Estimates, from a fitted model

Table. ML-estimated volume modulus [GPa].
K<sub>2</sub>Pt<sub>6</sub>Br<sub>13</sub> (potassium platinum bromide): 16.1
CeTbO<sub>3</sub> (cerium terbium oxide): 141
Sm<sub>2</sub>W<sub>2</sub>O<sub>9</sub> (samarium tungsten oxide): 136
As4 F4 I1 N1 O6: 20.6
Ca2 Ga3 O14 Rb3 S2: 57
trigonal Ba<sub>3</sub>Sc<sub>2</sub>MoO<sub>9</sub> (barium scandium molybdenum oxide) (P-3m1, #164): 139